# ML estimates

We ran ML-r2SCAN on KPr(SeO$_{4}$)$_{2}$ (space group P-1) and found that its constant-volume specific heat (Cv, 298 K) is 0.487 kJ/(kg K).

We ran ML-r2SCAN+U on Ni7V16O48 (space group P-1) and found that its constant-volume specific heat (Cv, 298 K) is 0.642 kJ/(kg K).

When CaNi$_{2}$ (space group Fd-3m) is calculated with ML-r2SCAN, the constant-volume specific heat (Cv, 298 K) is 0.449 kJ/(kg K).

When ordered Mg$_{0.25}$Hg$_{0.75}$S (space group I-42m) is calculated with ML-r2SCAN+rVV10, the constant-volume specific heat (Cv, 298 K) is 0.245 kJ/(kg K).

When SrHf$_{2}$SnO$_{6}$ (space group Amm2) is calculated with ML-r2SCAN, the constant-volume specific heat (Cv, 298 K) is 0.305 kJ/(kg K).

When PbCaZnBi$_{2}$ (space group Cmc2$_{1}$) is calculated with ML-r2SCAN+rVV10, the constant-volume specific heat (Cv, 298 K) is 0.169 kJ/(kg K).

When RaVSi2O7 (space group I4/mmm) is calculated with ML-r2SCAN+U, the constant-volume specific heat (Cv, 298 K) is 0.417 kJ/(kg K).

When KLi$_{3}$Fe(N$_{2}$O$_{4}$)$_{3}$ (space group C2/c) is calculated with ML-r2SCAN+U, the constant-volume specific heat (Cv, 298 K) is 1.00 kJ/(kg K).